{"compound": "Mg6Bi3As", "space_group": "P21/c", "system": "at 300 K", "method": "ML-r²SCAN", "kL (no isotope scattering) [W/m-K]": 0.74}
{"compound": "Rb₂AgVS₄", "space_group": "Fddd", "system": "at 300 K", "method": "ML-r2SCAN+rVV10", "kL (no isotope scattering) [W/m-K]": 0.50}
{"compound": "Eu(OH)₂Cl", "space_group": "P2₁/m", "system": "at 300 K", "method": "ML-r2SCAN+rVV10", "kL (no isotope scattering) [W/m-K]": 4.0}
{"compound": "Al2VO4", "space_group": "Cmmm", "system": "at 300 K", "method": "ML-r²SCAN", "kL (no isotope scattering) [W/m-K]": 29.7}
{"compound": "CaAl2Te4", "space_group": "I422", "system": "at 300 K", "method": "ML-r2SCAN+rVV10", "kL (no isotope scattering) [W/m-K]": 1.37}
{"compound": "LiAlSn", "space_group": "F-43m", "system": "temperature: 300", "method": "ML-r²SCAN", "mean κ_lat at room temperature with no phonon–isotope scattering (r2SCAN phonon BTE) [W/m-K]": 15.3}
{"compound": "LiAl₁₁O₁₇", "space_group": "P6₃/mmc", "method": "ML-r²SCAN", "mean κ_lat at room temperature with no phonon–isotope scattering (r2SCAN phonon BTE) [W/m-K]": 11.5}
{"compound": "Eu₂SiO₃Br₂", "space_group": "I4/m", "system": "at 300 K", "method": "ML-r²SCAN", "kL (no isotope scattering) [W/m-K]": 0.88}
{"compound": "Mg₂CdTeSe₂", "space_group": "Cmc2₁", "method": "ML-r2SCAN+rVV10", "mean κ_lat at room temperature with no phonon–isotope scattering (r2SCAN phonon BTE) [W/m-K]": 4.7}
{"compound": "Ag₄TiSe₄", "space_group": "I4̄2m", "system": "at 300 K", "method": "ML-r2SCAN+rVV10", "kL (no isotope scattering) [W/m-K]": 0.42}
{"compound": "Ce₂Ni(SO₄)₂(TeO₃)₂", "space_group": "P1̄", "system": "at 300 K", "method": "ML-r2SCAN+U", "kL (no isotope scattering) [W/m-K]": 1.37}
{"compound": "Fr₄Ce₂RuBr₃O₅", "space_group": "Cc", "system": "at 300 K", "method": "ML-r2SCAN+rVV10", "kL (no isotope scattering) [W/m-K]": 0.74}
{"compound": "Sr₈Mg₃Pb₉F₄₀", "space_group": "Cm", "system": "at 300 K", "method": "ML-r²SCAN", "kL (no isotope scattering) [W/m-K]": 0.88}
{"compound": "MnAl₇Cd₃Sb₃P₄S₄", "space_group": "R3m", "system": "at 300 K", "method": "ML-r2SCAN+rVV10", "kL (no isotope scattering) [W/m-K]": 9.6}
{"compound": "SnMo₂O₈", "space_group": "C2", "system": "temperature: 300", "method": "ML-r2SCAN+rVV10", "mean κ_lat at room temperature with no phonon–isotope scattering (r2SCAN phonon BTE) [W/m-K]": 5.0}
{"compound": "ZnAlIrO₄", "space_group": "Cm", "system": "at 300 K", "method": "ML-r²SCAN", "kL (no isotope scattering) [W/m-K]": 25.6}
{"compound": "PbMg3Mo6O16", "space_group": "R-3m", "method": "ML-r²SCAN", "mean κ_lat at room temperature with no phonon–isotope scattering (r2SCAN phonon BTE) [W/m-K]": 3.7}
{"compound": "Ba₂GaO₂N", "space_group": "C2/c", "system": "at 300 K", "method": "ML-r²SCAN", "kL (no isotope scattering) [W/m-K]": 1.80}
{"compound": "MgSnP2", "space_group": "Pca21", "system": "at 300 K", "method": "ML-r2SCAN+rVV10", "kL (no isotope scattering) [W/m-K]": 17.2}
{"compound": "CaZnO₂", "space_group": "Pnma", "method": "ML-r²SCAN", "mean κ_lat at room temperature with no phonon–isotope scattering (r2SCAN phonon BTE) [W/m-K]": 4.1}
{"compound": "SrAuScS₃", "space_group": "P2₁/m", "system": "at 300 K", "method": "ML-r²SCAN", "kL (no isotope scattering) [W/m-K]": 1.83}
{"compound": "ZnCrO4", "space_group": "P2/c", "system": "at 300 K", "method": "ML-r²SCAN", "kL (no isotope scattering) [W/m-K]": 3.3}
{"compound": "Ag₂CdGeTe₄", "space_group": "I4̄", "method": "ML-r2SCAN+rVV10", "mean κ_lat at room temperature with no phonon–isotope scattering (r2SCAN phonon BTE) [W/m-K]": 0.81}
{"compound": "C₃H₃Cu₃I₃N₃", "space_group": "Pnma", "system": "at 300 K", "method": "ML-r²SCAN", "kL (no isotope scattering) [W/m-K]": 0.95}
{"compound": "SbTe₂PSe", "space_group": "P1", "system": "temperature: 300", "method": "ML-r2SCAN+rVV10", "mean κ_lat at room temperature with no phonon–isotope scattering (r2SCAN phonon BTE) [W/m-K]": 0.99}
{"compound": "BaGe₄(AsO₄)₆", "space_group": "R3̄", "system": "at 300 K", "method": "ML-r²SCAN", "kL (no isotope scattering) [W/m-K]": 2.85}
{"compound": "CsCaSb", "space_group": "P4/nmm", "method": "ML-r²SCAN", "mean κ_lat at room temperature with no phonon–isotope scattering (r2SCAN phonon BTE) [W/m-K]": 1.39}
{"compound": "Ag3AuTe2", "space_group": "I4132", "system": "at 300 K", "method": "ML-r²SCAN", "kL (no isotope scattering) [W/m-K]": 0.320}
{"compound": "Ba₄SiI₄", "space_group": "C2/m", "system": "at 300 K", "method": "ML-r2SCAN+rVV10", "kL (no isotope scattering) [W/m-K]": 1.01}
{"compound": "AcMnSbO", "space_group": "P4/nmm", "system": "at 300 K", "method": "ML-r²SCAN", "kL (no isotope scattering) [W/m-K]": 6.5}
{"compound": "BaNd₂O₄", "space_group": "Pnma", "system": "temperature: 300", "method": "ML-r²SCAN", "mean κ_lat at room temperature with no phonon–isotope scattering (r2SCAN phonon BTE) [W/m-K]": 3.09}
{"compound": "Cu₂ZnTiS₄", "space_group": "P1", "system": "at 300 K", "method": "ML-r²SCAN", "kL (no isotope scattering) [W/m-K]": 3.8}